Estimated by a model fitted to DFT

P6/mmm NbAu2(10-10) on F-43m NiMnSb(110) | ML-predicted r2SCAN+rVV10 | work of interfacial separation: 3.18 J m-2